Estimates, from a fitted model

Columns: ML-estimated coefficient of thermal conductivity [W/m·K]; ML-estimated modulus of rigidity [GPa]; ML-estimated Debye temperature Θ_D [K]; ML-estimated volume per atom [Å³]; ML-estimated bulk modulus [GPa]
Ba₀.₆₈Sr₀.₃₂F₂, 3.1 27.5 300 18.5 59
NbFeSn, 8.0 66 350 18.0 140
CeSbS₂O, 0.9 29.6 260 21 68
EuFe2O4 (space group Cccm), 4.4 48.4 400 12.8 130
Zr₂S₃, 14 46.0 360 20 80
Rb₇In₃As₆, 0.9 9.2 160 35 20
Be₂Te₁₂Cd₃B₆S₂, 2.5 25.3 230 23 48
Yb₄Cu₁₂SnO₁₆, 2.4 37.8 330 12.4 120
Tb₆TaO₁₂, 2.0 78 410 13.8 160
Tb2Zr2O7, 2.0 91 520 13.2 170
tetragonal Rb₉GaTe₆ (space group I4/mcm, No. 140), 0.64 6.4 130 43 15
Mn0.9Cd0.1Se, 2.3 17.2 210 24 51
Hf₃Sb₄Pd₃, 2.3 52 260 19.9 120
monoclinic iron(III) iodide (space group P2₁/c, No. 14), 1.1 7.5 120 36 12
Cs₂CrAgMoS₆, 0.65 11.1 180 27 21
orthorhombic TlAg₀.₅K₀.₅Se (space group Pnma, No. 62), 0.35 11.2 140 29 25
HoCoSb, 2.1 51 270 20 100
SrMn₂Zn₃Ge₃P₈, 2.7 38.9 340 19.8 64
Y2Ir1.96Pt0.04O7 (space group Fd-3m), 4.5 78 410 11.9 210
Cs₂AgP, 0.76 7.7 130 35 18
Nb2PdS6, 13 25.4 270 19.0 51
CaPbS₃AuF, 0.74 18.5 190 22 43
CuS₅, 2.5 9.6 220 23 15
MgNi₃Ge₄As₂P₆, 5.1 45.0 380 17.7 100